Estimates, from a fitted model

For each compound: ML-estimated Poisson's ratio σ; ML-estimated volume modulus [GPa]; ML-estimated melting temperature [kelvin]; ML-estimated total thermal conductivity [W/(m K)]
Ba₀.₄₂Ni₄O₉.₃₉Sn₂.₆₁ is 0.31 179 2000 5.2
ZrWO₄ is 0.31 225 2200 5.6
ZrFe₀.₀₄Co₁.₉₆ is 0.31 170 1700 13.3
H₂V₂O₃N is 0.27 93 1300 5.2
CuAs₄Au₃ is 0.36 79 820 1.19
Ti₆AlSB₄ is 0.18 163 2300 24.8
Cs4BF7 is 0.34 24.3 800 0.64
Cu₃BiSe₄ is 0.35 61 930 4.34
Mn2Se3 is 0.28 42.8 1100 1.74
Zr0.1Hf0.9C0.96 is 0.17 240 3900 32.1
TbNbBi2O7 is 0.26 100 1600 0.96
Ti₃Al₀.₈₈N₀.₂₂C₁.₈ is 0.19 172 2500 27.8
MnTi6C4N is 0.21 223 2600 19.1
ScAl₄Cd is 0.24 81 1200 40.5
CeGa3 is 0.24 81 1500 15.5
Zr₂.₀₇Ni₂Sn₀.₉₃ (P4₂/mnm) is 0.31 148 1700 13.8
CrB₅ is 0.14 225 2200 22.8
PbBrF₃ is 0.33 31.1 550 0.66
Al2CeNi2S (I4/mmm) is 0.27 104 1600 10.3
PrOs₁.₄₉Si₁.₅₁C (Cmcm) is 0.28 177 2100 13.5
Ir₂GdCo is 0.35 173 1800 13.4
Hf₀.₉₅Ta₀.₀₅Nb₀.₉₆₇ is 0.38 129 2100 15.6
BaZr₀.₉₇Sn₀.₀₃O₃ is 0.24 156 2800 6.1
LaSi2Rh2 is 0.24 120 2100 19.1